Estimated by a model fitted to DFT

- P-3m1 SiTe2(01-11) on R-3m HgIn(01-12): estimated r²SCAN+rVV10 interfacial work of separation 0.57 J/m2
- P6222 NbSi2(10-10) on F-43m CdTe(110): estimated r²SCAN+rVV10 (remark: this method failed a lab check: work of separation) interfacial work of separation 1.37 J/m2
- TiSi2 (010) [Fddd]/Pt (111) interface: estimated r²SCAN+rVV10 interfacial work of separation 4.95 J/m2
- Nb3Ge (100)/CsGeI3 (11-20) interface: estimated r²SCAN+rVV10 (remark: this method failed a lab check: work of separation) interfacial work of separation 1.73 J/m2
- Cmce CoGe2(201) on Pm-3n V3Ge(110): estimated r²SCAN+rVV10 interfacial work of separation 4.42 J/m2
- BaCO3 (100)/GdAlO3 (110) interface: estimated r²SCAN+rVV10 interfacial work of separation 1.44 J/m2
- TiAl3 (112)/AgInO2 (11-20) interface: estimated r²SCAN+rVV10 (remark: this method failed a lab check: work of separation) interfacial work of separation 2.4 J/m2
- CoAl (110) coating on α-cristobalite-type SiO2 (001): estimated r²SCAN+rVV10 (remark: this method failed a lab check: a work of adhesion's change between two substrates) interfacial work of separation 2.09 J/m2
- ferroelectric orthorhombic ZrO2 (110)/YAlO3 (001) interface: estimated r²SCAN+rVV10 interfacial work of separation 2.43 J/m2
- Ge (111)/LiCl (100) interface: estimated r²SCAN+rVV10 interfacial work of separation 0.32 J/m2
- InN (10-10)/AlNbO4 (20-1) interface: estimated r²SCAN+rVV10 interfacial work of separation 0.79 J/m2
- I4/mmm TiAl3(112) on Pm-3m K3AuO(100): estimated r²SCAN+rVV10 (remark: this method failed a lab check: work of separation) interfacial work of separation 0.93 J/m2
- ZrSi2 (010)/Ba2NF (10-14) interface: estimated r²SCAN+rVV10 (remark: this method failed a lab check: work of separation) interfacial work of separation 1.9 J/m2
- MoN (10-11)/Ir2Si (001) interface: estimated r²SCAN+rVV10 interfacial work of separation 3.35 J/m2
- Pm-3n Mo3Ga(100) on P63/mmc Ti2InN(0001): estimated r²SCAN+rVV10 interfacial work of separation 4.62 J/m2
- Ru (0001)/Pb (111) interface: estimated r²SCAN+rVV10 interfacial work of separation 2.54 J/m2
- CrB (010)/AuBr (001) interface: estimated r²SCAN+rVV10 (remark: this method failed a lab check: work of separation) interfacial work of separation 1.09 J/m2
- Ba (110) coating on MoSi2 (001): estimated r²SCAN+rVV10 (remark: this method has passed no lab check, and failed one on pairs that react) interfacial work of separation 2.17 J/m2
- AlSb (110)/RuTe2 (110) interface: estimated r²SCAN+rVV10 interfacial work of separation 1.19 J/m2
- Pm-3n V3Sb(111) on Fd-3m Fe3O4(111): estimated r²SCAN+rVV10 interfacial work of separation 3.34 J/m2
- ScAl3 (111)/PdCoO2 (0001) interface: estimated r²SCAN+rVV10 interfacial work of separation 5.73 J/m2
- Tc (10-11)/YNi2 (100) interface: estimated r²SCAN+rVV10 interfacial work of separation 4.1 J/m2
- WO3 (001)/YN (100) interface: estimated r²SCAN+rVV10 interfacial work of separation 0.92 J/m2
- I41md NbP(101) on Cmcm NbB(010): estimated r²SCAN+rVV10 interfacial work of separation 4.28 J/m2